Estimates, from a fitted model

Each compound, then its ML-estimated energy of formation [eV/atom]
Li₆Mg₈Te₉Se₂ -1.14
BiAsIBr₆Cl₃ -0.51
GaCu -0.13
SrZnCl4 -2.14
YbP₃ (#221) -0.79
Nd₅Sb₃ -1.13
Co₃Ti₂ -0.35
Li₂Bi -0.55
TiV₂ -0.04
terbium ruthenate pyrochlore -2.50
NCl₃ (trichloroamine) 0.09
Ga₃Y -0.59
Bi₀.₄₄Mn₀.₅₆O₂ -1.60
GdCoAu₄ -0.38
Ag2S2O7 -1.20
Yb₅Ba₃H₃Br₂O₁₁ -2.98
Au3Bi 0.03
I4/mmm KH2 -0.25
Cs₅F₃₀K₃TcYb₆ -3.67
Sc₂As₂H₂O₉ -2.29
HfAl₀.₄₅Zn₂.₅₅ -0.34
Fddd Ag2TeO4 -0.75
Tl(AgTe)₂ -0.16
EuSi₅ -0.27